Estimates for ideal, clean interfaces

Immm CsO(011) on I41/a CaZnF4(101) by ML-estimated r2SCAN+rVV10 => ideal work of separation 0.6 J/m²
Ibam SiSe2(110) on Cmce BaB2Se6(001) by ML-estimated r2SCAN+rVV10 => ideal work of separation 0.2 J/m²
film of tetragonal TaP(103) on orthorhombic Pd₃B(001) by ML-estimated r2SCAN+rVV10 => ideal work of separation 2.6 J/m²
film of rhombohedral Bi(011̄2) on monoclinic LaVO₄(010) by ML-estimated r2SCAN+rVV10 (remark: this method failed a lab check: work of separation) => ideal work of separation 0.3 J/m²
film of trigonal Ta₂C(101̄0) on cubic LaNi₂(100) by ML-estimated r2SCAN+rVV10 => ideal work of separation 4.3 J/m²
film of orthorhombic PtGe(101) on orthorhombic GdAlO₃(100) by ML-estimated r2SCAN+rVV10 (remark: this method failed a lab check: work of separation) => ideal work of separation 1 J/m²
Ga(010) bonded to MgWO₄(1̄11) (wolframite type) by ML-estimated r2SCAN+rVV10 (remark: this method failed a lab check: a work of adhesion's change between two substrates) => ideal work of separation 0.7 J/m²
film of trigonal CaO₂H₂(0001) on rhombohedral Al₂O₃(0001) by ML-estimated r2SCAN+rVV10 => ideal work of separation 1.2 J/m²
film of bcc Mo(100) on wurtz-stannite AgCd₂GaS₄(100) by ML-estimated r2SCAN+rVV10 (remark: this method failed a lab check: work of separation) => ideal work of separation 2.7 J/m²
film of hexagonal NbN(101̄0) on orthorhombic IrGe(011) by ML-estimated r2SCAN+rVV10 => ideal work of separation 1.1 J/m²
film of hexagonal Hf₅Si₃(101̄0) on cubic GaN(110) by ML-estimated r2SCAN+rVV10 (remark: this method failed a lab check: work of separation) => ideal work of separation 3.6 J/m²
film of cubic MgPd(111) on C40 NbGe₂(0001) by ML-estimated r2SCAN+rVV10 => ideal work of separation 2.9 J/m²
film of bcc Mo(100) on cubic Ti₂C(100) by ML-estimated r2SCAN+rVV10 => ideal work of separation 5.8 J/m²
film of orthorhombic Sr₂PdO₃(001) on cubic BaSnO₃(110) by ML-estimated r2SCAN+rVV10 => ideal work of separation 0.9 J/m²
Fm-3m ThGe(100) on Cmcm FeAl6(100) by ML-estimated r2SCAN+rVV10 => ideal work of separation 1.8 J/m²
P4/nmm Ta2Se(001) on P4/mmm Sr2Nb5O9(001) by ML-estimated r2SCAN+rVV10 => ideal work of separation 0.8 J/m²
film of cubic V₃Sb(110) on hcp Os(0001) by ML-estimated r2SCAN+rVV10 => ideal work of separation 5.9 J/m²
film of perovskite CaSnO₃(100) on spinel MgSc₂S₄(110) by ML-estimated r2SCAN+rVV10 => ideal work of separation 1.1 J/m²
film of fcc Au(100) on cubic Tm₂O₃(110) by ML-estimated r2SCAN+rVV10 (remark: this method failed a lab check: work of separation) => ideal work of separation 1.1 J/m²
Im-3m W(110) on I4/mmm WSi2(001) by ML-estimated r2SCAN+rVV10 => ideal work of separation 4.8 J/m²
film of orthorhombic FeAl₆(001) on monoclinic Ir₄Si₅(101̄) by ML-estimated r2SCAN+rVV10 => ideal work of separation 2.9 J/m²
film of perovskite Ti₃AlC(111) on hexagonal WC(112̄0) by ML-estimated r2SCAN+rVV10 => ideal work of separation 6.1 J/m²
film of cubic ZrRh₃(110) on cubic ZnS(110) by ML-estimated r2SCAN+rVV10 (remark: this method failed a lab check: work of separation) => ideal work of separation 2.4 J/m²
film of orthorhombic LaFeO₃(100) on cubic AlP(110) by ML-estimated r2SCAN+rVV10 => ideal work of separation 2 J/m²